Properties predicted by machine learning for possibly hypothetical materials

* La$_{0.5}$Bi$_{0.5}$Sc$_{0.5}$Y$_{0.5}$O$_{3}$/LaInO$_{3}$ heterojunction grown on PbSnO$_{3}$(001): an ML model of a dielectric-dependent hybrid + spin-orbit coupling (remark: this method failed a lab check) hole barrier from the first layer into the second 0.55 eV
* Zr$_{9}$Ni$_{9}$C$_{2}$N in Fd-3m, no. 227, (331) surface: ML-r2SCAN surface energy 2.22 J/m²
* ZnS(110) contacted by NbB: ML-r2SCAN with HSE06 band edges (remark: this method failed a lab check) electron barrier 1.25 eV
* zirconium rhodium silicide Zr$_{2}$Rh$_{3}$Si$_{4}$ in Cmmm, no. 65: ML-r2SCAN plasma frequency 3.31 eV
* interface between Cu(001) and ScPO$_{4}$(100): ML-r2SCAN+rVV10 with HSE06 band edges electron barrier 1.96 eV
* LiSr2BiSe in P21/m, neutral Se vacancy, Se-rich: ML-r2SCAN defect formation energy 4.99 eV
* non-crystalline Si$_{32.1}$Mg$_{4.1}$Sr$_{1.1}$O$_{49.6}$N$_{13.2}$: an ML model of a learned potential density 2.56 g/cm³
* AlGaAsP in C2/m, no. 12: ML-HSE06 electronic permittivity 8.7
* Nb3CrSiGe3Pt4 in C2/c, neutral Ge vacancy, Ge-rich: ML-r2SCAN defect formation energy 2.35 eV
* (012)-oriented CsTl2AgSnS4 surface in #1: ML-RPBE adsorption energy of S by RPBE 0.60 eV
* Ba0.5Sr0.5Zr0.5Hf0.5O3/LaScO3 on SrHfO3(001): an ML model of a dielectric-dependent hybrid + spin-orbit coupling (remark: this method failed a lab check) electron barrier from the first layer into the second 0.79 eV
* BAs(001) contacted by NbAu$_{2}$: ML-r2SCAN interface energy 1.16 J/m²
* AgY(SeO$_{4}$)$_{2}$ in C2/m, no. 12: ML-r2SCAN energy of formation -1.34 eV per atom
* Sc$_{6}$SiTe$_{3}$Se$_{2}$ in C2/m, no. 12, (10-1) surface: ML-r2SCAN surface energy 0.55 J/m²
* La$_{3}$Rh$_{2}$Mg intermetallic in P4/mmm, no. 123: ML-r2SCAN shear modulus 16.7 GPa
* AgZnB$_{4}$S$_{16}$N$_{16}$ in C2/m, no. 12, (112) surface: ML-r2SCAN+rVV10 ionization potential 6.36 eV